A fitted model's guesses for real and hypothetical materials:

[ML-r2SCAN meta-GGA] Cr4Ni5Ge (C2/m), (20-1) surface: work function Φ = 4.34 eV
[ML-r2SCAN meta-GGA] Co2VBi2 (P4/mbm, No. 127): free-carrier plasma frequency = 2.48 eV
[ML-HSE06 hybrid DFT] K3TlF6 (P31c): estimated band gap = 5.58 eV
[ML-r2SCAN+U] Tl4SrMn3F12 (Im-3m): compression modulus = 68 GPa
[ML-r2SCAN meta-GGA] amorphous SiO2/HfO2 with a mixed-oxide dipole layer (50% La, 50% Sc) (remark: a learned potential made the glass; this method failed a lab check; the HfO2 is largely crystalline): ΔVt = -0.418 V
[ML-HSE06 hybrid DFT] MgBeCd2Se4 (I-42m, No. 121), F replacing Se (F_Se) (remark: further charges may be stable): (+1/0) donor level above the valence band = 1.92 eV
[ML-r2SCAN meta-GGA] La7YCo3 (P3m1): estimated band gap = 0.00 eV
[ML-r2SCAN meta-GGA] glassy Ta0.58Si0.33Mg0.09O2.2 (remark: a learned potential made the glass): energy of formation per atom = -2.94 eV/atom
[ML-r2SCAN meta-GGA] Y5Si3 (P63/mcm), (10-12) surface: work function Φ = 3.37 eV
[ML-r2SCAN+rVV10 with HSE06 band edges] Cd (0001) deposited on ZrSiO4 (101): n-SBH = 2.61 eV
[ML-RPBE] Mg5Pt2 (C2/c, No. 15), (100) surface plane: *CH3 adsorption energy ΔE from RPBE = 0.70 eV
[ML-HSE06 hybrid DFT] copper zinc silicon sulfide (I-42m, No. 121), Al replacing Zn (Al_Zn) (remark: further charges may be stable): acceptor ionization energy (0/-1) = 2.47 eV
[ML-r2SCAN+rVV10] glassy barium silicon oxynitride (Si/(Ba+Si) = 0.49, N/(N+O) = 0.08) (remark: a learned potential made the glass): ΔE_form = -3.04 eV/atom
[ML-r2SCAN+rVV10] KFeScS3 (Cmcm, No. 63): estimated band gap = 0.37 eV
[ML-HSE06 hybrid DFT] Y5ScN6 (C2/m, No. 12), Zr replacing Sc (Zr_Sc) (remark: further charges may be stable): (+1/0) donor level above the valence band = 1.06 eV
[ML-r2SCAN meta-GGA] Tc4RhIr5 (Amm2), (102) surface: surface formation energy = 3.16 J/m²